We used a machine-learned model to estimate what the named method would give for every value below; these are not calculations or measurements. Some random noise has been added.

Density functional theory with ML-estimated r2SCAN puts the relaxed work of separation (cost per unit area of detaching the film, with the impurity on the more favourable face) for SiC(11-20) (4H structure) coated with In(101), with 5.6e14 atoms/cm² of H at the boundary (remark: not checked against measurements) at 1.0 J/m².
When an interface holding 8.9e14 atoms/cm² of O between Pd(111) and rutile-type RuO2(110) (remark: not checked against measurements) is treated with ML-estimated r2SCAN, the relaxed film-substrate work of separation is 1.1 J/m2.
Entry for the Ir(111)/ZnAl2O4(001) (spinel structure) interface with an amount of F equivalent to 0.19 ML (remark: not checked against measurements): ML-estimated r2SCAN relaxed work of separation = 0.37 J/m2.
For orthorhombic perovskite-type LaScO3(100) coated with Mo(110), with an amount of Al equivalent to 1/4 ML at the boundary (remark: not checked against measurements), the relaxed separation energy per unit area at the ML-estimated r2SCAN level of theory is 0.93 J/m².
In the case of the Pt(111)/α-cristobalite-type SiO2(101) stack with 11.0 atoms/nm² of S between the layers (remark: this method failed a lab check: a work of adhesion's change between two substrates), the interfacial work of separation (both surfaces relaxed, impurity retained by the one that binds it more strongly) from ML-estimated r2SCAN+rVV10 is 0.35 J/m2.
As for the Sb(0001)/B-ended aluminium diboride-type ScB2(11-21) interface after the addition of S impurities at 6.7e14 cm⁻² (remark: not checked against measurements), the relaxed work of separation (cost per unit area of detaching the film, with the impurity on the more favourable face) with ML-estimated r2SCAN comes out at about 0.2 J/m2.
The predicted work of separation (relaxed, with the impurity staying on whichever surface gives the lower energy) for MgGa2O4(001) (spinel structure) coated with Ni(111), with 4.3e14 B atoms per square centimetre at the boundary (remark: not checked against measurements), using ML-estimated r2SCAN, is 1.7 J/m².
In the case of an interface holding 9.1 atoms/nm² of B between Pt(111) and rutile-type TiO2(110) (remark: this method failed a lab check: a work of adhesion's change between two substrates), the interfacial work of separation from ML-estimated r2SCAN+rVV10 is 2.2 J/m².
ML-estimated r2SCAN+rVV10 puts the relaxed interfacial work of separation for the Nb(110)/tugarinovite-type MoO2(010) interface with S impurities at 2.5e14 cm⁻² (remark: this method has passed no lab check, and failed one on pairs that react) at 2.4 J/m2.
Within ML-estimated r2SCAN+rVV10, the separation energy per unit area (after relaxation, impurity kept on the side that minimizes the energy) for Ag(001) bonded to Al-ended 211 MAX-type Ti2AlC(0001) with 1.0e15 atoms/cm² of Zr in between (remark: this method has passed no lab check, and failed one on pairs that react) comes to 3.0 J/m².
System: Mg(0001) on V-ended A15-type V3Si(001) with a sheet density of 9.2e14 B atoms per cm² between them (remark: this method has passed no lab check, and failed one on pairs that react); functional: ML-estimated r2SCAN+rVV10; work of adhesion (energy per area to part the interface into relaxed surfaces, leaving the impurity where the energy is lower): 2.3 J/m2.
